Estimated by a model fitted to DFT

According to ML-predicted r2SCAN+rVV10, PbTiO3(210) (P4mm) covered by Ba2ZrO4(001) (I4/mmm) has an interfacial work of separation of 1.5 J/m^2.
According to ML-predicted r2SCAN+rVV10, P-3m1 MgCl2(0001) on P3m1 CuScS2(11-20) has an interfacial work of separation of 0.2 J/m^2.
According to ML-predicted r2SCAN+rVV10, R-3m HgIn(01-12) on P21/c TaON(100) (remark: this method failed a lab check: work of separation) has an interfacial work of separation of 0.8 J/m^2.
At the ML-predicted r2SCAN+rVV10 level, Pm-3m MgPd(100) on P-3m1 MgI2(0001) (remark: this method failed a lab check: work of separation) shows an interfacial work of separation of 0.6 J/m^2.
According to ML-predicted r2SCAN+rVV10, Co2AlSi2(01-11) (P-3m1) covered by LaCuO3(01-12) (R-3c) has an interfacial work of separation of 4.3 J/m^2.
At the ML-predicted r2SCAN+rVV10 level, Pm-3m FeNi3(100) on Pm-3n Mo3Ge(100) shows an interfacial work of separation of 4.9 J/m^2.
At the ML-predicted r2SCAN+rVV10 level, Co2Al9(001) (P21/c) covered by LaNi2(111) (Fd-3m) shows an interfacial work of separation of 2.5 J/m^2.
At the ML-predicted r2SCAN+rVV10 level, Ru5Si3(110) (Pbam) covered by Pd(110) (Fm-3m) shows an interfacial work of separation of 4.6 J/m^2.